In place of calculations or measurements, all entries below give a machine-learned model's estimate of what the named method would yield. Some random noise has been added.

The table lists the ML-r2SCAN interface segregation energy (referenced to the dopant inside the semiconductor, negative if the best interface site attracts it) for substitutional Sn on the Ge site located at the Ge(110)/HfGe (FeB type) boundary (remark: an idealized interface) as -0.4 eV.
For an interstitial O atom at the plane of contact between BaGe6 (relaxed from COD 4341768) and Si(110) (remark: an idealized interface), the interface segregation energy (lowest-energy interface site minus semiconductor bulk site) expected from ML-r2SCAN is -0.8 eV.
Entry for one Mn atom in an interstitial position held at a complex of one vacancy and four Se on adjoining lattice sites in Ge (Fd-3m) (remark: all defects neutral): ML-HSE06 interstitial trapping energy = about 1.64 eV.
System: an interstitial Pd atom in the first coordination shell of the In-on-Ti substitution in TiO2 (P42/mnm); functional: ML-HSE06; pair dissociation energy (energy needed to split the neutral pair into isolated neutral defects): 3.0 eV.
